ML-r2SCAN gives Hf and Zn on each other's sites in Sr2HfZn3 in Pmm2 (charge: 0) a formation energy of a close antisite pair of 1.18 eV.
ML-r2SCAN+rVV10 predicts that the (111) surface of Sr3Zr2Al5Zn3Au3 in P1 has a γ_surf of 1.25 J/m^2.